Formula; Symmetry; Case; Functional; Remark; Result
CaCN2 (calcium cyanamide); R-3m; (10-17) surface plane, from the bulk band edges; ML-r2SCAN; -; ionization potential 4.95 eV
ML arsenene in contact with Os (10-10); -; -; ML-r²SCAN+rVV10 with HSE06 band edges; this method failed a lab check; φBn 0.99 eV
amorphous Sr–Si–O–N (37.1 at.% Sr, 10.5 at.% Si, 41.5 at.% O and 11 at.% N); -; -; an ML model of a learned potential; -; specific mass 4.14 g/cm^3
a-SiO2/a-HfO2 heterostructure with a ternary oxide interlayer of 75 cation% W and 25 cation% Nb; -; -; ML-r2SCAN; "a learned potential made the glass; this method failed a lab check; the HfO2 is largely crystalline"; threshold voltage shift -0.204 V
LaVO4 (lanthanum vanadate); I4_1/a; -; ML-r2SCAN; -; ion-clamped dielectric constant 4.49
BaSn0.5Ti0.5O3/BaSnO3 on SrTiO3(001); -; -; an ML model of a dielectric-dependent hybrid+SOC; this method failed a lab check; conduction band offset of BaSnO3 with respect to BaSn0.5Ti0.5O3 -1.73 eV
Ir3Nb2Mg; P4/mmm; -; ML-r2SCAN; -; plasma frequency 6.17 eV
Zn2ScLaGe2Se9; P2_1/c; -; ML-HSE06+D3; -; predicted band gap 2.18 eV
amorphous Te–La–Y–O (19.8 at.% Te, 13.3 at.% La, 2.9 at.% Y and 64 at.% O); -; -; ML-r²SCAN with HSE06's shift; "a learned potential made the glass; this method failed a lab check"; predicted Tauc optical gap 3.81 eV
CrPr2Fr2H11; P4/mmm; -; ML-r2SCAN; -; shear elastic modulus 17.8 GPa
Rh (001) in contact with CaMoO4 (112) (scheelite type); -; -; ML-r²SCAN+rVV10 with HSE06 band edges; -; φBn 1.05 eV
TaY3B7; Cmcm; -; ML-r2SCAN; -; shear elastic modulus 147 GPa
LiGaTiSiO6; P-1; -; ML-HSE06; -; predicted band gap 5.11 eV
Sm2US5; Pnma; interstitial H; an ML model of the study of a defect (r²SCAN+rVV10, against HSE06's band edges); further charges may be stable; defect formation energy for a midgap Fermi level, minimized over the allowed atomic chemical potentials 1.27 eV
Cs2Li2MnFeTe4; P-3m1; -; ML-r2SCAN; -; valence-band hole effective mass 1.93 m₀
C14H16ClSbO2; P21; -; ML-r²SCAN+rVV10; -; valence-band hole effective mass 8.7 m₀